{"compound": "S in Ni at 750 K", "method": "ML-DFT (r2SCAN)", "free energy of grain boundary segregation [eV]": -1.21}
{"compound": "Cs₁₂Pb₁₂B₁₂Se₃₇(101̄) surface", "space_group": "P1", "method": "ML-r2SCAN+rVV10", "valence band maximum below the vacuum level [eV]": 4.39}
{"compound": "CaPtO₃ (110) [Cmcm]/TaON (100) [P2₁/c] junction", "method": "ML-r2SCAN+rVV10", "remark": "this method failed a lab check", "interface separation energy [J m-2]": 2.19}
{"compound": "ordered CuAlTe₀.₅S₁.₅", "space_group": "C2", "system": "Cu(Al)", "method": "ML-hybrid DFT (HSE06)", "remark": "further charges may be stable", "acceptor ionization energy (0/-) [eV]": 0.42}
{"compound": "zirconium titanium oxide (Zr₂TiO₆)", "space_group": "I4₁/amd", "method": "ML-G0W0 with spin-orbit coupling", "estimated VBM–CBM gap [eV]": 5.13}
{"compound": "LuZr15P6Se14", "space_group": "P4/nmm", "system": "(110) surface", "method": "ML-r2SCAN+rVV10", "electron work function [eV]": 3.91}
{"compound": "KMgPO4·H2O", "space_group": "Pmn21", "method": "ML-DFT (r2SCAN)", "formation energy from the elements [eV/atom]": -2.24}
{"compound": "NiMnFeO4", "space_group": "Imma", "method": "ML-r2SCAN+U", "estimated VBM–CBM gap [eV]": 0.48}
{"compound": "manganese scandium nitride (Mn₄ScN₅)", "space_group": "Immm", "method": "ML-DFT-PBEsol", "elastic shear modulus [GPa]": 133}
{"compound": "Ti16SiCN6", "space_group": "Cmmm", "method": "ML-DFT (r2SCAN)", "plasma energy ħω_p [eV]": 2.52}
{"compound": "glassy zirconium hafnium aluminum silicon oxynitride (Zr₀.₇Hf₀.₁₃Al₀.₁₂Si₀.₀₅O₁.₆₃₇N₀.₂₀₂)", "method": "ML-r2SCAN with HSE06's shift", "remark": "a learned potential made the glass; this method failed a lab check", "estimated Tauc gap [eV]": 4.14}
{"compound": "amorphous Sr73Pt27 at 2.589 g/cm³", "method": "ML-r2SCAN+rVV10", "remark": "a learned potential made the glass", "elastic modulus (E) [GPa]": 36.4}